Surrogate-model predictions

| compound | functional | remark | work of separation [J/m²] |
|---|---|---|---|
| orthorhombic BiTi$_8$O$_7$(010) deposited on cubic Fe(110) | surrogate r2SCAN+rVV10 | - | 3.45 |
| hexagonal NiAs(10$\bar{1}$0) deposited on cubic RuGe(100) | surrogate r2SCAN+rVV10 | this method failed a lab check: work of separation | 2.21 |
| CdI2-type PdTe$_2$(0001) deposited on bcc Cr(110) | surrogate r2SCAN+rVV10 | - | 2.31 |
| hexagonal Li$_3$As(0001) deposited on trigonal MgBr$_2$(0001) | surrogate r2SCAN+rVV10 | - | 0.26 |